These calculated values have been blurred a little, so none is exact.

What does approximate HSE06 give for the partitioning energy (bulk In0.5Al0.5P minus bulk In0.5Ga0.5P) of Mn substituting for Al, Ga or In at the In0.5Al0.5P/In0.5Ga0.5P(001) interface (1.55×10¹⁴ per cm²)? 0.0 eV.
For a Sc atom occupying a Si lattice site next to a Sc atom occupying a Si lattice site in 4H-SiC, we find the approximate HSE06 (0/1-) level's depth below the conduction band minimum to be 2.74 eV.
With exchange and correlation described by approximate r2SCAN, the Eb (solute–vacancy, positive = attractive) for Ag-vacancy-assisted migration of Ag-site Mg in fcc Ag is -0.01 eV.
The approximate r²SCAN+rVV10 with HSE06 band edges prediction for the conduction band discontinuity ΔEc (positive if higher in AgInO2) of PbFCl-type lanthanum fluorosulfide (001) covered by rhombohedral silver indium oxide (01-12) is -0.16 eV.
For an O atom occupying a Se lattice site next to a N atom occupying a Se lattice site in 2H-WSe2 (P63/mmc, #194), the approximate HSE06 Eb (positive means attraction) for EF at the CBM is 0.3 eV.
Result for As on Si's site next to S on O's site in alpha-quartz SiO2 (P3221), approximate HSE06 level, Eb (positive means attraction) for neutral pair from neutral constituents: about 1.3 eV.
The short answer is that the approximate HSE06 + spin-orbit coupling conduction band discontinuity ΔEc (positive if higher in Si0.96875Sn0.03125) for the junction between Ge0.59375Si0.40625 and Sn0.03125Si0.96875 on Si0.75Ge0.25(001) is -0.50 eV.
The approximate dielectric-dependent hybrid + spin-orbit coupling data give the valence band discontinuity ΔEv (positive if higher in SrZrO3) for the junction between strontium zirconate and Bi0.5La0.5InO3 on KTaO3(001) as -1.1 eV.
Method: approximate r²SCAN+rVV10 with HSE06 band edges; property: Schottky barrier height for holes; structure: an α-Co2Si(001) contact on hexagonal gallium(II) sulfide (0001) (remark: this method failed a lab check: a barrier's change between two metals on one substrate); value: 1.5 eV.
Turning to Rh-vacancy-assisted migration of Rh-site Sn in fcc Rh, the approximate r2SCAN formation energy ΔEf per vacancy amounts to 2.15 eV.
Modelling Sb for Si in plane 3 (site 2, with 1 Ge and 3 Si as neighbours) at a contact of amorphous Ti0.33(Si,Ge)0.67 on Si0.5Ge0.5, sample 4 with approximate r²SCAN (VASP, relaxed), one finds that the E_seg (bulk → site) is about -0.48 eV.
This section concerns a Σ9(114) grain boundary in Cu with C at interstitial sites 1 and 2, whose segregation energy per point defect in approximate r2SCAN is about 0.1 eV.
The predicted maximum E_saddle among steps that move the dopant for Ag migration by the vacancy mechanism in Nb (Im-3m, bcc, on Nb's site, paired with a vacancy of Nb), using approximate r2SCAN, is 1.07 eV.
With the approximate HSE06 functional, the (0/1-) level's depth below the conduction band minimum for a W atom occupying a Hf lattice site next to a Ba atom occupying a Hf lattice site in m-HfO2 works out to 2.20 eV.
Modelling an In-site vacancy next to a Si atom occupying a Ga lattice site in ZnGaInO4 (P2/m, #10, an ordered alloy) (remark: Si_Ga–v_In(+2) can rearrange into a lower defect; the host may rearrange around Si_Ga–v_In(+2); a lower state of Si_Ga–v_In(+2) may be missing; Si_Ga–v_In can rearrange into a lower defect; the host may rearrange around v_In(0)) with approximate HSE06, one finds that the Eb (positive means attraction) for EF at the VBM is 0.7 eV.
For reference, the approximate r2SCAN E(solute at interface) − E(solute in bulk Si0.75Ge0.25) for indium occupying germanium or silicon sites at the interface of silicon grown on (001)-oriented Si0.75Ge0.25 (0.83×10¹⁴ per cm²) (remark: the alloy is an ordered stand-in) is about 0.00 eV.
For lead substituted for germanium or silicon at the interface of Si0.75Ge0.25 grown on Si(110) (1.19×10¹⁴ per cm²) (remark: the alloy is an ordered stand-in), the E(solute at interface) − E(solute in bulk Si0.75Ge0.25) expected from approximate HSE06 is 0.0 eV.
